PtBa6As2 (C2/m) was studied in ML-r2SCAN+rVV10, where its predicted Eg equals 0.0 eV.
Within ML-DFT (r2SCAN), Pd3P on a GaSb(001) substrate is found to have a γ_int of 0.3 J/m^2.
Ni3Ti(102) surface (Pmmn) was studied in ML-DFT (r2SCAN), where its specific surface energy equals 2.6 J/m^2.
Within ML-DFT (r2SCAN), Hf2Ba4AsP3 (P-4m2) is found to have a bulk elastic modulus of 41 GPa.
TeH13Se16IO4 (I4/mmm) was studied in ML-r2SCAN+rVV10, where its effective mass of a hole (m*h) equals 2.5 m0.
SiO2/HfO2 (amorphous, oxide dipole layer with Nb/Eu = 75/25) was studied in ML-DFT (r2SCAN) (remark: a learned potential made the glass; this method failed a lab check; the HfO2 is largely crystalline), where its threshold-voltage change (ΔVTH) equals -0.21 V.
Sc7Na3O12 (P-1) was studied in ML-DFT (r2SCAN), where its effective mass of a hole (m*h) equals 4 m0.
Within ML-r2SCAN, quasi-harmonic to first order, Ni3Hg2Bi9Pd6 (P-3m1) is found to have a r2SCAN-calculated average linear thermal expansivity at room temperature of 15 ppm/K.
Within ML-hybrid DFT (HSE06), O on Cl's site in AlICl6 (P21) (remark: further charges may be stable) is found to have an acceptor ionization energy (-/0) of 1.7 eV.
Within ML-hybrid DFT (HSE06), TiAl2InO6 (Pnnm) is found to have a high-frequency relative permittivity of 3.6.
Fe3CaO7 (Pnma) was studied in ML-r2SCAN, from the Fermi surface, where its average unscreened plasma frequency equals 1.0 eV.
A Zr-on-Y substitution in ZnY2S4 (Pnma) was studied in ML-r2SCAN with HSE06 band edges (remark: further charges may be stable), where its acceptor ionization energy (-/0) equals 3.2 eV.
ZrNi2Ga on a GaN(0001) substrate was studied in ML-DFT (r2SCAN), where its γ_int equals 1.0 J/m^2.
Within ML-r2SCAN+rVV10, ZrMnTlS3(130) surface (Cmcm) is found to have a specific surface energy of 0.5 J/m^2.
RhOs6Ga6ZrHo3 (P4/mmm) was studied in ML-DFT (r2SCAN), where its plasma energy ħω_p equals 3.5 eV.
Within ML-DFT (r2SCAN), VTiBiO6 (P21212) is found to have a high-frequency relative permittivity of 5.7.